# Estimates from a network trained on simulations for possibly hypothetical materials (not first-principles results)

With an ML model of a learned potential, we obtain for a-Se-Si-Ge-As (15 at.% Si, 12 at.% Ge and 7 at.% As, balance Se) a density of 3.53 g/cm³.

With an ML model of a learned potential, we obtain for a-Te-Sb (12 at.% Sb, balance Te) a density of 6.03 g/cm³.

With an ML model of a learned potential, we obtain for a-Se-Si-Te (33 at.% Si and 17 at.% Te, balance Se) a density of 3.33 g/cm³.

Calculations on a-Te-Se-Ge (34 at.% Se and 16 at.% Ge, balance Te) with an ML model of a learned potential yield a density of 4.90 g/cm³.

Calculations on a-Se-Si-Sb-As (15 at.% Si, 10 at.% Sb and 7 at.% As, balance Se) with an ML model of a learned potential yield a density of 3.94 g/cm³.

Calculations on a-(Al2O3)0.429(MgO)0.471(SiO2)0.1 with an ML model of a learned potential yield a density of 2.83 g/cm³.

With an ML model of a learned potential, we obtain for amorphous Sb42Si10Te48 a density of 5.56 g/cm³.

With an ML model of a learned potential, we obtain for amorphous aluminum silicon magnesium oxide (Al<sub>0.59</sub>Si<sub>0.26</sub>Mg<sub>0.15</sub>O<sub>1.555</sub>) a density of 2.71 g/cm³.